Machine-learning estimates, not calculations

{"compound": "R-3m RbSmSe2(10-14) on R-3 CaPtF6(01-12)", "method": "ML-estimated r2SCAN+rVV10", "work of separation [J/m²]": 0.79}
{"compound": "CuAl2-type Ta2B (101)–Mo (110) interface", "method": "ML-estimated r2SCAN+rVV10", "remark": "this method has passed no lab check, and failed one on pairs that react", "work of separation [J/m²]": 4.92}
{"compound": "P-3m1 ZrTe2(0001) on Fm-3m Ag(100)", "method": "ML-estimated r2SCAN+rVV10", "work of separation [J/m²]": 0.94}
{"compound": "P63/mmc Zr(10-11) on Pbam Bi2Al4O9(010)", "method": "ML-estimated r2SCAN+rVV10", "remark": "this method failed a lab check: work of separation", "work of separation [J/m²]": 3.43}
{"compound": "Sc(0001) on LaScO3(001) (orthorhombic perovskite structure)", "method": "ML-estimated r2SCAN+rVV10", "remark": "this method failed a lab check: a work of adhesion's change between two substrates", "work of separation [J/m²]": 2.15}
{"compound": "film of rhombohedral Bi2Te2S (0001) on hexagonal Al5C3N (0001)", "method": "ML-estimated r2SCAN+rVV10", "work of separation [J/m²]": 0.37}
{"compound": "Cmcm HfTe5(010) on Pnnm RuP2(010)", "method": "ML-estimated r2SCAN+rVV10", "remark": "this method failed a lab check: work of separation", "work of separation [J/m²]": 0.45}
{"compound": "film of hexagonal Pd2Ge (10-10) on cubic ZnS (110)", "method": "ML-estimated r2SCAN+rVV10", "remark": "this method failed a lab check: work of separation", "work of separation [J/m²]": 1.07}
{"compound": "P-6m2 WC(10-11) on Cmcm CrB(111)", "method": "ML-estimated r2SCAN+rVV10", "work of separation [J/m²]": 4.3}
{"compound": "film of hexagonal TaB2 (10-11) on C15 YRh2 (110)", "method": "ML-estimated r2SCAN+rVV10", "work of separation [J/m²]": 3.66}
{"compound": "film of Mn5Si3-type Y5Si3 (0001) on hexagonal BN (0001)", "method": "ML-estimated r2SCAN+rVV10", "remark": "this method failed a lab check: work of separation", "work of separation [J/m²]": 0.57}
{"compound": "I4/mcm Cr5B3(101) on P63/mcm Sc5Si3(10-10)", "method": "ML-estimated r2SCAN+rVV10", "work of separation [J/m²]": 4.12}
{"compound": "P63/mmc TaS2(0001) on I4/m CsAgO(110)", "method": "ML-estimated r2SCAN+rVV10", "remark": "this method failed a lab check: work of separation", "work of separation [J/m²]": 0.49}
{"compound": "film of cubic SrHg (111) on hexagonal Cr2AlC (0001)", "method": "ML-estimated r2SCAN+rVV10", "work of separation [J/m²]": 2.2}
{"compound": "film of cubic MgAu (110) on fcc Co (111)", "method": "ML-estimated r2SCAN+rVV10", "work of separation [J/m²]": 2.71}
{"compound": "film of tetragonal MoO2 (100) on cubic Ar (111)", "method": "ML-estimated r2SCAN+rVV10", "remark": "this method failed a lab check: work of separation", "work of separation [J/m²]": 0.15}
{"compound": "P42/mnm CoGa3(100) on F-43m ScPdSb(100)", "method": "ML-estimated r2SCAN+rVV10", "remark": "this method failed a lab check: work of separation", "work of separation [J/m²]": 2.19}
{"compound": "film of tetragonal MnAl (001) on cubic LuS (100)", "method": "ML-estimated r2SCAN+rVV10", "work of separation [J/m²]": 1.96}
{"compound": "P42/mnm MoO2(100) on I4/mmm Rb2HgO2(001)", "method": "ML-estimated r2SCAN+rVV10", "remark": "this method failed a lab check: work of separation", "work of separation [J/m²]": 0.32}
{"compound": "I41md NbP(001) on P21/c HfO2(11-1)", "method": "ML-estimated r2SCAN+rVV10", "remark": "this method failed a lab check: work of separation", "work of separation [J/m²]": 2.31}
{"compound": "Cmcm SrSn(010) on Pnma SrCaGe(100)", "method": "ML-estimated r2SCAN+rVV10", "remark": "this method failed a lab check: work of separation", "work of separation [J/m²]": 0.88}
{"compound": "Fd-3m LiGa(111) on Pm-3m AuZn(111)", "method": "ML-estimated r2SCAN+rVV10", "work of separation [J/m²]": 2.21}
{"compound": "film of TiSi2 (001) (Fddd) on hexagonal Sr (10-10)", "method": "ML-estimated r2SCAN+rVV10", "work of separation [J/m²]": 1.6}
{"compound": "ζ-Fe2N-type Mo2C (101)–Ir (111) interface", "method": "ML-estimated r2SCAN+rVV10", "remark": "this method has passed no lab check, and failed one on pairs that react", "work of separation [J/m²]": 4.46}
{"compound": "film of α-CdP2 (100) on Ruddlesden-Popper Ca3Ti2O7 (100)", "method": "ML-estimated r2SCAN+rVV10", "work of separation [J/m²]": 0.77}
{"compound": "film of trigonal V6C5 (0001) on body-centered tetragonal In (101)", "method": "ML-estimated r2SCAN+rVV10", "work of separation [J/m²]": 2.2}
{"compound": "film of hexagonal Hf (10-11) on rhombohedral PdCoO2 (01-12)", "method": "ML-estimated r2SCAN+rVV10", "work of separation [J/m²]": 4.44}
{"compound": "Cmcm SrSn(111) on Pnma Cr3C(011)", "method": "ML-estimated r2SCAN+rVV10", "work of separation [J/m²]": 2.24}
{"compound": "film of cubic C (110) on chalcopyrite AgAlTe2 (110)", "method": "ML-estimated r2SCAN+rVV10", "work of separation [J/m²]": 1.6}
{"compound": "Im-3m Fe(100) on Fm-3m HgF2(110)", "method": "ML-estimated r2SCAN+rVV10", "remark": "this method failed a lab check: work of separation", "work of separation [J/m²]": 2.94}
{"compound": "Fm-3m DyH2(111) on C2/m TaSb2(10-1)", "method": "ML-estimated r2SCAN+rVV10", "work of separation [J/m²]": 1.37}
{"compound": "TiAl-terminated antiperovskite-type Ti3AlC (111)–Ru (0001) interface", "method": "ML-estimated r2SCAN+rVV10", "remark": "this method has passed no lab check, and failed one on pairs that react", "work of separation [J/m²]": 5.37}